# Machine-learning estimates for possibly hypothetical materials

compound  method  remark  electron barrier height [eV]
amorphous Ca0.6Ra0.4O1 on GaN  ML-r²SCAN with hybrid band edges  a learned potential made the glass; this method failed a lab check  0.8
1L MoS2 covered by Sm2Zn2O5  ML-r²SCAN with hybrid band edges  a learned potential made the glass; this method failed a lab check; 4f levels left out  2.2
SiGe3 covered by Lu0.9Al0.1O1.5  ML-r²SCAN with hybrid band edges  a learned potential made the glass; this method failed a lab check  2.5
1L MoS2 covered by La0.7Zr0.3O1.65  ML-r²SCAN with hybrid band edges  a learned potential made the glass; this method failed a lab check  3.6
3C-SiC covered by PbO2  ML-r²SCAN with hybrid band edges  a learned potential made the glass; this method failed a lab check  0.4
1L MoS2 covered by Sm0.8Si0.2O1.37N0.15  ML-r²SCAN with hybrid band edges  a learned potential made the glass; this method failed a lab check; 4f levels left out  3.2
Si covered by Hf0.9Be0.1O1.9  ML-r²SCAN with hybrid band edges  a learned potential made the glass; this method failed a lab check  1.6
1L MoS2 covered by Dy0.9Pr0.1O1.5  ML-r²SCAN with hybrid band edges  a learned potential made the glass; this method failed a lab check; 4f levels left out  3.3
amorphous Sc0.6In0.4O1.5 on 4H-SiC  ML-r²SCAN with hybrid band edges  a learned potential made the glass; this method failed a lab check  -0.9
InGaAs2 covered by Hf0.5Mg0.5S0.91N0.39  ML-r²SCAN with hybrid band edges  a learned potential made the glass; this method failed a lab check  1.9
GaN covered by Sm0.7B0.3O0.91N0.39  ML-r²SCAN with hybrid band edges  a learned potential made the glass; this method failed a lab check; 4f levels left out  1.4
amorphous Zr0.7Si0.3O2 on Si  ML-r²SCAN with hybrid band edges, after melting in r²SCAN  this method failed a lab check  1.4
4H-SiC covered by Mg0.6Nb0.4O1.16N0.29  ML-r²SCAN with hybrid band edges  a learned potential made the glass; this method failed a lab check  -0.4
4H-SiC covered by CaSiO3  ML-r²SCAN with hybrid band edges  a learned potential made the glass; this method failed a lab check  1.5
GaSb covered by Y2O3  ML-r²SCAN with hybrid band edges  a learned potential made the glass; this method failed a lab check  2.0
amorphous Si0.7Hf0.3O2 on GaSb  ML-r²SCAN with hybrid band edges  a learned potential made the glass; this method failed a lab check  3.5
Si covered by Al0.7Si0.3O0.66N0.66  ML-r²SCAN with hybrid band edges  a learned potential made the glass; this method failed a lab check  1.4
InAs covered by GexHf1−xO2 (x = 0.9)  ML-r²SCAN with hybrid band edges  a learned potential made the glass; this method failed a lab check  2.4
1L MoSe2 covered by Sc0.7Ga0.3O1.5  ML-r²SCAN with hybrid band edges  a learned potential made the glass; this method failed a lab check  1.9
1L MoSe2 covered by Zn0.6Zr0.4O0.85N0.37  ML-r²SCAN with hybrid band edges  a learned potential made the glass; this method failed a lab check  1.2
Si covered by SnHfO3  ML-r²SCAN with hybrid band edges  a learned potential made the glass; this method failed a lab check  0.2
4H-SiC covered by Zr0.9Ti0.1O1.22N0.52  ML-r²SCAN with hybrid band edges  a learned potential made the glass; this method failed a lab check  -0.5
1L MoS2 covered by Hf0.9Be0.1O1.9  ML-r²SCAN with hybrid band edges  a learned potential made the glass; this method failed a lab check  2.4
4H-SiC covered by Al0.6Ti0.4O1.7  ML-r²SCAN with hybrid band edges  a learned potential made the glass; this method failed a lab check  0.1